Machine-learning estimates, not calculations

According to estimated r2SCAN+rVV10, fluorite-type PtIn2(111)/orthorhombic beryllium silicon nitride (010) (remark: this method failed a lab check: work of separation) has a work of separation W_sep of 1.1 J/m^2.
At the estimated r2SCAN+rVV10 level, pyrochlore lanthanum zirconate (110)/monoclinic Cu2SiSe3(010) shows a work of separation W_sep of 0.9 J/m^2.